compound, symmetry, theory, remark, highest zone-center phonon frequency [cm-1]
GdMgAl3O7, Cmme, ML-DFT-r2SCAN, without LO-TO splitting, 949
MnCl2·H2O, "Pna21, #33", ML-r²SCAN+U+rVV10, without LO-TO splitting, 3690
CaLaFeWO6, P1, ML-r²SCAN+U, without LO-TO splitting, 768
Ba2Hg3AsSe4Cl9, R3m, ML-r²SCAN+rVV10, without LO-TO splitting, 325
PrRhO4, "C2/c, #15", ML-PBEsol+U, without LO-TO splitting, 687
Ra3V2S8, P-3m1, ML-r²SCAN+rVV10, without LO-TO splitting, 531
Pb2KCrO6, "P21/c, #14", ML-r²SCAN+rVV10, without LO-TO splitting, 631
Zn5Te4Se, "P3m1, #156", ML-r²SCAN+rVV10, without LO-TO splitting, 228
Ba2ScAlTe5, Cmc21, ML-r²SCAN+rVV10, without LO-TO splitting, 362
Rb5ThCrMo3O20, "C2/c, #15", ML-PBE0, without LO-TO splitting, 1049
KLiAl2O(SbO4)2, Pnma, ML-DFT-r2SCAN, without LO-TO splitting, 926
PdFeGe3, "I4mm, #107", ML-DFT-r2SCAN, without LO-TO splitting, 286